Properties predicted by machine learning for real and hypothetical materials

ML-DFT (r2SCAN) gives BaMg2(PO4)2 in R-3 (temperature: 300) an isotopically pure average lattice thermal conductivity at 300 K (r2SCAN, BTE) of 4.5 W m-1 K-1. ML-r²SCAN+U gives PbRe2O2(As2O7)2 in P2_1/c (at 300 kelvin) an isotopically pure lattice thermal conductivity of 0.92 W m-1 K-1.